Values estimated by a neural network for known or invented materials (not first-principles results)

According to ML-DFT-r2SCAN, Zn3Sn2P4Te (space group I-4m2) has a minimum lattice thermal conductivity of 0.719 W/(m K). According to ML-DFT-r2SCAN, MgRuNiSn (space group F-43m) has an optical reflectivity R at 650 nm of 51.7 %. According to ML-DFT-r2SCAN, Li2HfAl5Ag5Pt2 (space group P4/mmm) has an interband part of Im ε(ω) at a photon energy of 2 eV of 15.6. According to ML-r2SCAN+rVV10 shifted to the HSE06 gap, Tl4Hg3Cl10 (space group I4/mmm) has a double refraction for 589 nm light of 0.0185. According to ML-r2SCAN+rVV10 shifted to the HSE06 gap, Ca8Te4Se3S (space group R-3m) has a double refraction for 589 nm light of 0.0062. According to ML-r2SCAN+rVV10 shifted to the HSE06 gap, Rb3Ca2NpS6 (space group C2/m) has an estimated optical absorption onset relative to Eg of 0.198 eV. According to ML-r2SCAN+rVV10 and r2SCAN, AgZnGaSe3 (space group Cm) has a piezoelectric stress coefficient e33 maximized over crystal orientation of 0.17 C/m2. According to ML-DFT-r2SCAN, Sr2IrPd3Ge4 (space group P-4m2) has a DOS at the Fermi level (SOC included) of 0.458 per eV per atom. At the ML-DFT-r2SCAN level, CoW3B4 (space group Pmm2) shows a bulk modulus B of 329 GPa. According to ML-DFT-r2SCAN, PrCuSe2 (space group P21/c) has a minimum lattice thermal conductivity of 0.595 W/(m K). At the ML-r2SCAN+rVV10 level, amorphous SiO2-TiO2 (28 mol% TiO2, balance SiO2) (remark: a learned potential made the glass) shows an average bond distance of 1.683 Å. According to ML-r2SCAN+U+rVV10 shifted to the HSE06 gap, Ca2Mn2VFeI12 (space group P312) has a real part of the refractive index at 589 nm with the electric field perpendicular to c of 2.26.